Approximate values: calculated results with some random noise added.

If you need the monovacancy formation energy for diffusion of the Ru_{Ti}-Va_{Ti} complex in hcp Ti (P6₃/mmc), approximate r2SCAN gives about 1.86 eV.
The conduction band lineup (MgPSe₃ measured from SnSe₂) for a MgPSe₃/SnSe₂ van der Waals heterostructure, according to approximate r²SCAN+rVV10 with HSE06 band edges, is about 1.2 eV.
In the approximate r²SCAN with HSE06 band edges description of Ti3Ga on Si(111) (remark: this method failed its lab check), the p-type Schottky barrier is 0.63 eV.
Modelling interstitial H at the In₀.₅Ga₀.₅P/GaAs(001) interface (impurity sheet density 1.56×10¹⁴ cm⁻²) with approximate HSE06, one finds that the shift of the VBO and CBO (In₀.₅Ga₀.₅P − GaAs) is 0.0 eV.
Estimated shift of the VBO and CBO (In₀.₅Ga₀.₅As − InP) for Sc substituting for Ga or In at the In₀.₅Ga₀.₅As/InP(001) interface (impurity sheet density 1.43×10¹⁴ cm⁻²) (approximate HSE06): about -0.02 eV.
In the approximate r²SCAN+rVV10 with HSE06 band edges description of a Cu₂WS₄/GaSe van der Waals heterostructure, the conduction band lineup (Cu₂WS₄ measured from GaSe) is -0.36 eV.
With the approximate r2SCAN functional, the interfacial segregation energy relative to bulk Si₀.₇₅Ge₀.₂₅ for the Si₀.₇₅Ge₀.₂₅/Si(110) heterostructure with an interfacial Ge or Si atom replaced by Tl (impurity sheet density 0.6×10¹⁴ cm⁻²) (remark: the alloy is an ordered stand-in) works out to about 0.0 eV.
Note on the Zn_{Ga}-C_{As} associate in GaAs: lowest energy found relative to the nearest-neighbour configuration for defects 4.7 Å apart in charge state -2 with approximate r2SCAN is about -0.30 eV.
Question: For the Ge_{Zr}-C_{O} associate in monoclinic ZrO₂, what is the complex binding energy for (C_{O}-Ge_{Zr})⁺² formed from C_{O}⁺² + Ge_{Zr}⁰ (energy cost of separating the pair) in approximate r2SCAN? Answer: about 3.3 eV.
Based on approximate r2SCAN, the E_seg (from bulk Ge) for substitutional C on Ge or Si sites at the Ge/Si₀.₂₅Ge₀.₇₅(001) interface (impurity sheet density 0.79×10¹⁴ cm⁻²) (remark: the alloy is an ordered stand-in) is estimated at about -0.10 eV.
Evaluating the per-defect segregation energy for a Σ17(530) grain boundary in Cu with S for its roomy atom with approximate r2SCAN gives -0.95 eV.
